Task: estimate the ML-r2SCAN result for Hf1 Rh1 V6 in Imm2.
Answer: negative of the ratio of the real to the imaginary part of the permittivity at 633 nm 0.17

Task: estimate the ML-r2SCAN result for TiFeCoSi in F-43m.
Answer: reflectance at the dip 44.0 %

Q: What does ML-r2SCAN give for Cu8 Mn1 in I4/mmm?
A: The largest site-resolved magnetic moment is 3.89 Bohr magnetons.

Task: estimate the ML-r2SCAN+U result for Cr1 Mg1 O4 Sc1 in P4₁22.
Answer: hole effective mass along the c axis 11.6 mₑ